V(110) on WSi2(001) (molybdenum disilicide structure) | ML-r2SCAN+rVV10 | film–substrate separation: 1.8 Å
RuAl(110)–HfSi2(111) (C49 type) interface | ML-r2SCAN+rVV10 | film–substrate separation: 1.7 Å
CuZn(110) on Sr-ended SrZrO3(010) (orthorhombic perovskite structure) | ML-r2SCAN+rVV10 | film–substrate separation: 2.6 Å
TiAl(101)–Ru-terminated RuSi(111) (caesium chloride type) interface | ML-r2SCAN+rVV10 | film–substrate separation: 1.9 Å
La(001)–TaN(11−20) (ε-TaN structure) interface | ML-r2SCAN+rVV10 | film–substrate separation: 2.1 Å
W(110) on ZnTiO3(10−14) (ilmenite structure) | ML-r2SCAN+rVV10 | film–substrate separation: 1.4 Å
Pt(111)–Pt2Si(112) (ThH2 type) interface | ML-r2SCAN+rVV10 | film–substrate separation: 2.1 Å
Rh(001)–Al-terminated Ti2AlN(0001) (211 MAX type) interface | ML-r2SCAN+rVV10 | film–substrate separation: 1.8 Å